Sb₂S₃ (antimony sulfide) in Pnma, no. 62 by ML-r2SCAN+rVV10 → conduction-band effective mass 0.50 m₀
Zr3Cd3Pd in P42/mnm by ML-r²SCAN → electrical resistivity at 300 K 76 uOhm cm
Zn₂SiO₄ (zinc silicate) in I-42d, no. 122, (1 1 0) facet, from the bulk band edges by ML-HSE06 → ionization potential 9.51 eV
glassy 72La₂O₃–20P₂O₅–8Al₂O₃ (mol%) by ML-r²SCAN (remark: a learned potential made the glass) → DC dielectric constant 19.6
amorphous Ti oxynitride with 45% N by ML-r2SCAN+rVV10 (remark: a learned potential made the glass) → E 160 GPa
SrMnPoO6 in P312, Mn vacancy, in the growth that favours it most by ML-r2SCAN with HSE06 band edges (remark: further charges may be stable) → defect formation enthalpy with the Fermi energy at midgap 5.63 eV
Mg₁₂Ni₅Ti₂O₂₁ in C2, no. 5 by ML-HSE06 → clamped-ion dielectric permittivity ε(∞) 3.67
interface between VSb₂ and ZnO(10-10) by ML-r2SCAN with HSE06 band edges (remark: this method failed a lab check) → n-type barrier height -0.15 eV
interface between NiAs₂ and GaSb(110) by ML-r2SCAN with HSE06 band edges (remark: this method failed a lab check) → n-type barrier height 0.41 eV
CsGdMnSe₃ in Cmcm, no. 63 by ML-r²SCAN → effective mass (holes) 3.17 m₀
glassy 75ZrO₂–25PbO (mol%) by ML-r2SCAN with HSE06's shift (remark: a learned potential made the glass; this method failed a lab check) → predicted Tauc-plot optical bandgap 3.84 eV
P6/mmm VB2(10-11) on P-4m2 AlInP2(100) [zincblende (110)] by ML-r2SCAN+rVV10 (remark: this method failed a lab check) → work of separation W_sep 1.51 J/m2
crystalline OsPt/amorphous Al₂O₃ gate stack by ML-r²SCAN (remark: a learned potential made the glass; this method failed a lab check) → effective metal work function 5.35 eV
BaV3O8 in C2/m, (001) surface, from the bulk band edges by ML-r2SCAN+U → ionization potential 4.32 eV
KNaThNb₃MoSe₁₁ in P-1, no. 2, 300 K by ML-r2SCAN+rVV10 → isotope-pure lattice thermal conductivity (LTC) 1.23 W/(m·K)
Rh₇Al in Fm-3m, no. 225 by ML-r2SCAN, quasi-harmonic to first order → mean linear thermal expansion coefficient at 300 K from r2SCAN 8.8 10⁻⁶/K
Er₂O₂Se (erbium oxyselenide) in P-3m1, no. 164, 300 K by ML-r²SCAN → isotope-pure lattice thermal conductivity (LTC) 16.1 W/(m·K)
interface between V₃Ge and AlN(0001) by ML-r2SCAN with HSE06 band edges (remark: this method failed a lab check) → n-type barrier height 2.20 eV
BePt3S4 in P42/mmc by ML-r²SCAN (remark: without LO-TO splitting) → highest optical phonon frequency at Γ 581 cm-1
Ca₈Pt₂Cu(0 1 0) surface in Cm, no. 8 by ML-r²SCAN → oxygen adsorption energy calculated with the r²SCAN functional -2.92 eV
Mo₂N(001)–Al(001) interface by ML-r2SCAN+rVV10 (remark: this method failed a lab check) → work of separation W_sep 2.88 J/m2
C₁₀H₁₈N₄O₄Se₃ in P-1, no. 2 by ML-r2SCAN+rVV10 → effective mass (holes) 7.0 m₀
W₂C(101)–Pt₃Sn(111) interface by ML-r2SCAN+rVV10 (remark: this method failed a lab check) → work of separation W_sep 3.70 J/m2
Ba4ZnNb3H12 in Im-3m by ML-HSE06 → predicted E_gap 0.00 eV
interface between HfRh and Ga₂AsSb(001) by ML-r2SCAN with HSE06 band edges (remark: this method failed a lab check) → n-type barrier height 0.03 eV
Y₂Si₂O₇ (yttrium pyrosilicate) in Fd-3m, no. 227, (2 1 1) facet by ML-r²SCAN → ionization potential 5.80 eV
amorphous Ga79B21 oxynitride with 5% N by ML-r2SCAN+rVV10 (remark: a learned potential made the glass) → energy of formation -2.02 eV atom⁻¹
interface between GdB₂ and 6H-SiC(0001) by ML-r2SCAN with HSE06 band edges (remark: this method failed a lab check; 4f levels left out) → n-type barrier height 1.05 eV
LiRhO₂ in R-3, no. 148 by ML-r²SCAN → G 55 GPa
bilayer TaTe4Br by ML-r2SCAN+rVV10 (remark: this method failed a lab check) → ideal work of separation 0.300 J/m2
Cu2FeI4 in I-42m by ML-r2SCAN+U+rVV10 → effective mass (holes) 2.09 m₀
Ti2Re7C in P-6m2 by ML-HSE06 → predicted E_gap 0.00 eV